Output of a DFT surrogate for materials that may not exist (not simulated directly).

With ML-r2SCAN+rVV10 with HSE06 band edges, we obtain for a Ru$_{4}$Si$_{3}$(001)/CsS(010) Schottky contact (remark: this method failed a lab check) a Schottky barrier Φ$_{n}$ of 1.80 eV.
Calculations on a Ta$_{2}$N(0001)/InGaO$_{3}$(10$\bar{1}$0) Schottky contact with ML-r2SCAN+rVV10 with HSE06 band edges (remark: this method failed a lab check) yield a Schottky barrier Φ$_{n}$ of 0.08 eV.
With ML-r2SCAN+rVV10 with HSE06 band edges, we obtain for a NbB$_{2}$(10$\bar{1}$1)/Mg$_{2}$GeO$_{4}$(110) Schottky contact (remark: this method failed a lab check) a Schottky barrier Φ$_{n}$ of 1.54 eV.
With ML-r2SCAN+rVV10 with HSE06 band edges, we obtain for a Nb$_{5}$Te$_{4}$(110)/AlSb(110) Schottky contact (remark: this method failed a lab check) a Schottky barrier Φ$_{n}$ of 1.04 eV.
Calculations on an YAg(100)/Sr$_{2}$SnS$_{4}$(010) Schottky contact with ML-r2SCAN+rVV10 with HSE06 band edges (remark: this method failed a lab check) yield a Schottky barrier Φ$_{n}$ of 0.63 eV.
With ML-r2SCAN+rVV10 with HSE06 band edges, we obtain for a PrCd(110)/CaF$_{2}$(110) Schottky contact (remark: this method failed a lab check; 4f levels left out) a Schottky barrier Φ$_{n}$ of 1.73 eV.
Calculations on Pnma IrGe(001) on R-3m Bi2Te3(0001) with ML-r2SCAN+rVV10 with HSE06 band edges (remark: this method failed a lab check) yield a Schottky barrier Φ$_{n}$ of -0.68 eV.
With ML-r2SCAN+rVV10 with HSE06 band edges, we obtain for a LaTe(100)/CaMg$_{2}$Bi$_{2}$(0001) Schottky contact (remark: this method failed a lab check) a Schottky barrier Φ$_{n}$ of 0.32 eV.
Calculations on P21/m HfTe3(001) on P63mc BN(10-10) with ML-r2SCAN+rVV10 with HSE06 band edges (remark: this method failed a lab check) yield a Schottky barrier Φ$_{n}$ of 4.40 eV.
Calculations on P6/mmm MgB2(10-10) on I-42d CdSnAs2(110) with ML-r2SCAN+rVV10 with HSE06 band edges (remark: this method failed a lab check) yield a Schottky barrier Φ$_{n}$ of -0.34 eV.
With ML-r2SCAN+rVV10 with HSE06 band edges, we obtain for an Al(110)/CaO$_{2}$H$_{2}$(0001) Schottky contact (remark: this method failed a lab check) a Schottky barrier Φ$_{n}$ of 2.33 eV.
Calculations on an Al(100)/Ba$_{3}$GeO(010) Schottky contact with ML-r2SCAN+rVV10 with HSE06 band edges (remark: this method failed a lab check) yield a Schottky barrier Φ$_{n}$ of 0.62 eV.
With ML-r2SCAN+rVV10 with HSE06 band edges, we obtain for P63/mmc Ti2AlN(10-10) on F-43m BP(110) (remark: this method failed a lab check) a Schottky barrier Φ$_{n}$ of 1.11 eV.
Calculations on Pm-3m LaSn3(110) on R3m RbIO3(11-20) with ML-r2SCAN+rVV10 with HSE06 band edges (remark: this method failed a lab check) yield a Schottky barrier Φ$_{n}$ of 0.55 eV.
Calculations on Fm-3m Al(100) on Pnma PrScO3(101) with ML-r2SCAN+rVV10 with HSE06 band edges (remark: this method failed a lab check; 4f levels left out) yield a Schottky barrier Φ$_{n}$ of 1.97 eV.
With ML-r2SCAN+rVV10 with HSE06 band edges, we obtain for a Cu(111)/tetragonal ZrO$_{2}$(001) Schottky contact (remark: this method failed a lab check) a Schottky barrier Φ$_{n}$ of 1.14 eV.
Calculations on a δ-NbN(100)/SrS$_{2}$(100) Schottky contact with ML-r2SCAN+rVV10 with HSE06 band edges (remark: this method failed a lab check) yield a Schottky barrier Φ$_{n}$ of 1.19 eV.
Calculations on a TaAs$_{2}$(20$\bar{1}$)/MgF$_{2}$(100) Schottky contact with ML-r2SCAN+rVV10 with HSE06 band edges (remark: this method failed a lab check) yield a Schottky barrier Φ$_{n}$ of 3.26 eV.
With ML-r2SCAN+rVV10 with HSE06 band edges, we obtain for Cmcm NiB(110) on Cm B4C(010) (remark: this method failed a lab check) a Schottky barrier Φ$_{n}$ of 2.50 eV.
Calculations on a TaB(010)/monoclinic HfZrO$_{4}$(001) [ferroelectric hafnia (100)] Schottky contact, coincidence cell 3 with ML-r2SCAN+rVV10 with HSE06 band edges (remark: this method failed a lab check) yield a Schottky barrier Φ$_{n}$ of 1.56 eV.
With ML-r2SCAN+rVV10 with HSE06 band edges, we obtain for I4/m Ti4O5(100) on I-42m Cu2CdSnS4(001) (remark: this method failed a lab check) a Schottky barrier Φ$_{n}$ of 0.41 eV.
Calculations on a HoMg(100)/In$_{2}$Si$_{2}$O$_{7}$(010) Schottky contact, coincidence cell 3 with ML-r2SCAN+rVV10 with HSE06 band edges (remark: this method failed a lab check; 4f levels left out) yield a Schottky barrier Φ$_{n}$ of 0.24 eV.
Calculations on a FeAl$_{3}$Si$_{2}$(110)/UO$_{3}$(100) Schottky contact, coincidence cell 3 with ML-r2SCAN+rVV10 with HSE06 band edges (remark: this method failed a lab check) yield a Schottky barrier Φ$_{n}$ of 0.38 eV.
Calculations on a TaGe$_{2}$(0001)/AgCl(100) Schottky contact with ML-r2SCAN+rVV10 with HSE06 band edges (remark: this method failed a lab check) yield a Schottky barrier Φ$_{n}$ of 0.78 eV.
With ML-r2SCAN+rVV10 with HSE06 band edges, we obtain for a Hf$_{3}$AlN(010)/K$_{2}$O(111) Schottky contact (remark: this method failed a lab check) a Schottky barrier Φ$_{n}$ of 2.15 eV.
With ML-r2SCAN+rVV10 with HSE06 band edges, we obtain for Fm-3m Co(110) on Ia-3 Dy2O3(110) (remark: this method failed a lab check; 4f levels left out) a Schottky barrier Φ$_{n}$ of 1.68 eV.
With ML-r2SCAN+rVV10 with HSE06 band edges, we obtain for a TiSi$_{2}$(111) [Fddd]/SnO$_{2}$(100) Schottky contact (remark: this method failed a lab check) a Schottky barrier Φ$_{n}$ of -0.40 eV.
Calculations on a ZrRu(110)/CaGeN$_{2}$(001) Schottky contact with ML-r2SCAN+rVV10 with HSE06 band edges (remark: this method failed a lab check) yield a Schottky barrier Φ$_{n}$ of 2.04 eV.
With ML-r2SCAN+rVV10 with HSE06 band edges, we obtain for a HfSiS(001)/MoO$_{3}$(100) Schottky contact (remark: this method failed a lab check) a Schottky barrier Φ$_{n}$ of 0.23 eV.
With ML-r2SCAN+rVV10 with HSE06 band edges, we obtain for a TmAu(110)/ThCl$_{4}$(001) Schottky contact, coincidence cell 2 (remark: this method failed a lab check; 4f levels left out) a Schottky barrier Φ$_{n}$ of 0.52 eV.
Calculations on a NbAs$_{2}$(20$\bar{1}$)/ZnPtF$_{6}$(01$\bar{1}$2) Schottky contact with ML-r2SCAN+rVV10 with HSE06 band edges (remark: this method failed a lab check) yield a Schottky barrier Φ$_{n}$ of 0.93 eV.
Calculations on a Ti$_{2}$AlN(0001)/ScPtSb(110) Schottky contact with ML-r2SCAN+rVV10 with HSE06 band edges (remark: this method failed a lab check) yield a Schottky barrier Φ$_{n}$ of 0.76 eV.